NaMg2CrTe (space group I212121) was studied in ML-r2SCAN+rVV10, where its formation energy equals -0.3 eV/atom. SbGa6Bi2 (space group P-62m) was studied in ML-r2SCAN+rVV10, where its formation energy equals 0.1 eV/atom.